Within ML-r2SCAN meta-GGA, amorphous Fe-Ni-Al-Y (12 at.% Ni, 11 at.% Al and 5 at.% Y, balance Fe) (remark: a learned potential made the glass; the modulus is about 15% above a fully relaxed glass's) is found to have a Young's modulus of 125 GPa. monolayer BiOCl on Ru(10-11) was studied in ML-r2SCAN+rVV10, where its unrelaxed W_sep equals 0.64 J/m2. RbCa3TlAsCl11 (space group P3) was studied in ML-r2SCAN+rVV10, where its bulk modulus B equals 19.3 GPa. Within ML-HSE06 hybrid DFT, LiBa2GaO4 (space group P21/m) is found to have a predicted energy band gap of 5.03 eV. Within ML-HSE06 hybrid DFT, KSc5S8 (space group C2/m) is found to have a ΔH_f of -2.08 eV/atom. A vanadium substitutional on magnesium in MgWMo2Se6 (space group P-1) was studied in ML-r2SCAN+rVV10 with HSE06 band edges (remark: further charges may be stable), where its ε(0/−) − E_v equals 1.28 eV. C8H8O2 (space group P-1) was studied in ML-r2SCAN+rVV10, where its modulus of elasticity in shear equals 6.6 GPa. A N_Si center in SiO2 (space group P43212) was studied in an ML model of the study of a defect (r2SCAN, against HSE06's band edges) (remark: further charges may be stable), where its ΔH_f of the defect at E_F = E_VBM + E_g/2 in its most favorable growth limit equals 6.75 eV. Within ML-r2SCAN+rVV10, NiAu2 (space group R3) is found to have a predicted energy band gap of 0.00 eV. The (11-2) facet of La5Pd5Cu2 (space group C2/m) was studied in ML-RPBE, where its RPBE ΔE_ads(*N) equals -1.05 eV. Within ML-r2SCAN+rVV10, monolayer GeSe on Sb(0001) is found to have an unrelaxed W_sep of 0.36 J/m2. Within ML-DD-RSH-CAM, a V_F center in NaCaBiF6 (space group P3) (remark: further charges may be stable) is found to have an ε(+/0) − E_v of 6.39 eV. ThRe2SiC (space group Cmcm) was studied in ML-r2SCAN+U, where its predicted energy band gap equals 0.00 eV. amorphous Se-Ge-As (15 at.% Ge and 7 at.% As, balance Se) was studied in an ML model of a learned potential, where its ρ_mass equals 4.02 g/cm^3. Ag3AuS2 (space group R32) was studied in ML-r2SCAN meta-GGA, where its ΔH_f equals -0.09 eV/atom. Within ML-r2SCAN meta-GGA, YAu6In2 (space group C2/m) is found to have a plasma frequency ω_p of 5.19 eV. U3NbC4 (space group P2/c) was studied in ML-r2SCAN+rVV10, where its predicted energy band gap equals 0.00 eV. Within ML-r2SCAN meta-GGA, amorphous Fe54Ti34Co12 (remark: a learned potential made the glass) is found to have a mass density ρ_m of 6.66 g/cm^3. Nb(110) [Im-3m] deposited on CaPtF6(01-12) [R-3] was studied in ML-r2SCAN+rVV10 with HSE06 band edges (remark: this method failed a lab check), where its Schottky barrier height for electrons equals 1.27 eV. Within an ML model of a dielectric-dependent hybrid+SOC, a KTaO3/LaScO3 heterostructure (substrate: LSAT(001)) (remark: this method failed a lab check) is found to have a conduction-band offset (LaScO3 minus KTaO3) of 2.68 eV. an AlSb(110) [F-43m]/NaInSe2(01-12) [R-3m] junction was studied in ML-r2SCAN+rVV10 with HSE06 band edges, where its valence-band offset (AlSb minus NaInSe2) equals 1.41 eV. Within ML-r2SCAN meta-GGA, a-Al2O3 covered by Hf3Ru (remark: a learned potential made the glass; this method failed a lab check) is found to have an EWF of 3.68 eV. Cs4ZnBeTi2Te8 (space group Pmmn) (temperature: 300) was studied in ML-r2SCAN meta-GGA, where its isotopically pure average lattice thermal conductivity at 300 K (r2SCAN, BTE) equals 0.40 W m-1 K-1. Within ML-r2SCAN+rVV10, the (106) facet of Ca2CdGeTe4 (space group P4/mmm) is found to have an E_surf of 0.45 J/m2.